Estimates, from a fitted model

Columns: ML-estimated thermal conductivity λ [W/(m K)]; ML-estimated bulk modulus [GPa]; ML-estimated atomic volume Ω [Å³]; ML-estimated formation enthalpy [eV per atom]
ordered Ni2Sn0.75Ge0.25 is 22 157 13.23 -0.26
ZrFeAs6 is 2.8 109 17.83 -0.43
Cu3NbS1.4Se2.6 is 2.6 41.3 21.6 -0.63
K0.89Ag0.11InTe2 is 0.54 18.6 34.0 -0.72
CeFe4P11.52As0.48 (Im-3, no. 204) is 12 144 14.05 -0.64
SnMg4S6 (Cc, no. 9) is 1.7 56 20.2 -1.34
Zn0.92Be0.08Se is 6.0 67 22.2 -0.87
P21/m Ag3SiP7 is 1.6 70 18.94 -0.14
Bi2HoLuO11V2 is 2.0 104 14.00 -2.59
BGe2NaO6 is 3.6 84 11.47 -2.21
TlHg5Br11 is 0.29 15.7 32.3 -0.65
Sn0.96Ca0.04S2 is 3.5 30.2 22.9 -0.56
ZnBi2MnO6 is 1.5 119 12.45 -1.54
Cd3SnP7 is 2.0 56 22.4 -0.17
YbMg1.6Co0.4O2 is 2.7 114 12.77 -2.57
Mo4S3 is 5.7 134 16.53 -0.56